Calculated results with some random noise added

| Crystal | Symmetry | System | Theory | Remark | Result |
|---|---|---|---|---|---|
| monoclinic ZrO2 | P21/c | complex of germanium substituting for zirconium and strontium replacing a zirconium atom | approximate HSE06 | - | reaction energy gain for Ge_Zr(-2) + Sr_Zr(-2) → Ge_Zr–Sr_Zr(-4) -0.5 eV |
| rock-salt MgO | - | Li on Mg's site next to Ti on Mg's site | approximate HSE06 | - | binding energy (positive if they attract) (Li_Mg(-1) + Ti_Mg(+2) → Li_Mg–Ti_Mg(+1)) 1.23 eV |
| bulk 2H-MoS2 | - | F_S-V_S pair | approximate HSE06 | F_S–v_S(+1) has its parts in two layers | fixed-charge binding energy (q = +1) 0.56 eV |
| HfZrO4 | Pc | substitutional Y on the Hf site as a nearest neighbour of Ta occupying one Hf site, an ordered alloy | approximate HSE06 | the host may rearrange around Y_Hf(+1) | binding energy with the Fermi level at the host's own trapped hole's level -0.41 eV |
| SiGe, ordered as zinc blende (the real alloy is random) | - | complex of boron substituting for germanium and a F_i interstitial | approximate HSE06 | B_Ge–F_i(0) can rearrange into a lower defect; B_Ge–F_i can rearrange into a lower defect; F_i(+1) can rearrange into a lower defect; F_i can rearrange into a lower defect | binding energy for B_Ge(-1) + F_i(+1) → B_Ge–F_i(0) 1.01 eV |
| corundum (Al2O3) | - | nearest-neighbour pair of the V_Al defect and the C-on-Al substitution | approximate HSE06 | v_Al can rearrange into a lower defect | binding energy (Fermi level at mid-gap) 2 eV |
| HfO2 | Pca21 | Zr_Hf substitution beside Al on the Hf site | approximate HSE06 | the host may rearrange around Al_Hf–Zr_Hf(+2); the host may rearrange around Al_Hf(+1) | complex binding energy, Al_Hf(+1) + Zr_Hf(0) + h⁺ → Al_Hf–Zr_Hf(+2) 0 eV |
| cubic Sc2O3 | Ia-3 | N_O-Zr_Sc pair | approximate HSE06 | - | fixed-charge binding energy for N_O(-1) + Zr_Sc(-1) → N_O–Zr_Sc(-2) 0.06 eV |